ML estimates for known or invented materials (not first-principles results):

When the (001) face of Al3InAu2 (P4/nmm) is calculated with ML-DFT-r2SCAN, the work function is 4.2 eV. We ran ML-r2SCAN+rVV10 on non-crystalline Ta58Ge42 (at.%) (remark: a learned potential made the glass) and found that its formation energy is -0.1 eV/atom. When amorphous Al71Hf20Nb9 oxide is calculated with ML-r2SCAN+rVV10 (remark: a learned potential made the glass), the density is 5.0 g/cm³. We ran ML-DFT-HSE06 on Sn2Pd2TaSc (Pmn2_1) and found that its estimated band gap is 0.5 eV. We ran ML-DFT-r2SCAN on Ga2AsS (I-42m) and found that its estimated band gap is 0.0 eV. We ran an ML model of the study of a defect (r2SCAN+rVV10, against HSE06's band edges) on interstitial H in As2Se2S (C2/m) (remark: further charges may be stable) and found that its defect's formation energy in mid-gap, under the growth that favours it is 1.1 eV. We ran ML-r2SCAN+rVV10 on non-crystalline PbO–TiO2–La2O3–WO3 (80.4 mol% PbO, 12.4 mol% TiO2, 3.1 mol% La2O3, 4.1 mol% WO3) (remark: a learned potential made the glass) and found that its density is 7.7 g/cm³. We ran ML-DFT-r2SCAN on Ba12La (I4/mmm) and found that its estimated band gap is 0.0 eV. When bismuth-site lead (PbBi) in BiNiSc (F-43m) is calculated with ML-r2SCAN with HSE06 band edges (remark: further charges may be stable), the transition level above valence band (0/-1) is 0.0 eV. When SrCaRu4As4 (Cmmm) is calculated with ML-DFT-r2SCAN, the plasma frequency is 3.2 eV. We ran ML-r2SCAN+U and HSE06 on SrNi2As2O8 (R-3) and found that its static dielectric constant is 15. We ran ML-DFT-r2SCAN on ZnHgAs4 (C2) (temperature: 300) and found that its mean lattice thermal conductivity with one isotope of each element at 300 K by the Boltzmann equation in r2SCAN is 1.6 W/(m K). We ran ML-DFT-r2SCAN on ScWGa (Pnma) and found that its estimated band gap is 0.0 eV. When non-crystalline Ge38As6Sb31Te25 (at.%) is calculated with ML-r2SCAN with HSE06's shift (remark: a learned potential made the glass; this method failed a lab check), the estimated Tauc gap is 0.3 eV. When the (100) face of AlFe4GeO8 (P2_13) is calculated with ML-DFT-r2SCAN, the surface energy is 1.1 J/m². When a neutral Ge vacancy in Zr4Ge5 (C2/m) (Ge-rich) is calculated with ML-DFT-r2SCAN, the formation energy is 1.1 eV.